A machine-learned model estimated all of the following values to approximate the stated functional; they are not calculations or measurements. Some random noise has been added.

For the Si_O–Si_Ti complex in tetragonal strontium titanate (I4/mcm), the binding energy E_b for neutral pair from neutral constituents (energy released on pairing) at the ML-HSE level of theory is about 1.40 eV.
Q: What is the ML-HSE binding energy (isolated defects minus complex) for neutral defects for the Fe-Mg pair ($\mathrm{Fe_{i}}$–$\mathrm{Mg_{Ge}}$) in zinc-blende Si$_{0.5}$Ge$_{0.5}$ (F$\bar{4}$3m, an ordered alloy)? A: about 2.0 eV.
For a system consisting of substitutional Sn at the rhodium silicide/silicon(001) interface (remark: an idealized interface), the ML-r²SCAN interface segregation energy (referenced to the dopant inside the semiconductor, negative if the best interface site attracts it) is about -0.71 eV.
The ML-HSE result for the binding energy (positive if they attract) (between neutral defects) of a Ti substitutional adjacent to a Pd interstitial defect (Ti_Si–Pd_i) in diamond cubic silicon is 2.16 eV.
Estimated binding energy (positive if they attract) (between neutral defects) for Ta on Hf's site next to interstitial Pt in HfSiO4 (I41/amd) (ML-HSE): 1.5 eV.
The segregation energy (energy change on moving the dopant from inside the semiconductor to its most stable interface site) obtained with ML-r²SCAN for a single Mn interstitial at an interface site in the Rh2Ge/SiGe(001) stack (remark: an idealized interface) is -2.2 eV.
Question: For C on Si's site next to interstitial N in diamond cubic Si (Fd-3m), what is the binding energy (positive if they attract) (between neutral defects) in ML-HSE? Answer: 0.8 eV.
Note that the ML-HSE pairing energy for neutral pair from neutral constituents (energy released on pairing) for substitutional S adjacent to substitutional Nb (SGe–NbGe) in diamond-cubic germanium (Fd-3m) is about 1.82 eV.
The ML-HSE binding energy (> 0 is attractive) for neutral pair from neutral constituents for Br on O's site next to interstitial Nb in theta-Al2O3 (C2/m) is -0.7 eV.
When the Ti_i defect sitting between the palladium monosilicide (MnP type) film and the germanium(111) surface (remark: an idealized interface) is treated with ML-r²SCAN, the segregation energy (minimum dopant energy over interface sites minus its energy within the semiconductor) is -2.6 eV.
For a system consisting of a pair made of hafnium in an interstitial position and manganese in an interstitial position in zinc blende Si$_{0.5}$Ge$_{0.5}$ (compositionally ordered alloy), the ML-HSE association energy (positive = bound) for neutral defects is about 1.6 eV.
Density functional theory with ML-r²SCAN puts the segregation energy (best interface site versus semiconductor bulk, negative values favour pile-up) for the Ru interstitial in the interfacial region of palladium monosilicide/SiGe(110) (remark: an idealized interface) at -1.9 eV.
